Properties predicted by machine learning for known or invented materials.

- La3Y3Mn6Ge8 (P-62m): ML-PBEsol intrinsic resistivity at 300 K 211 μΩ cm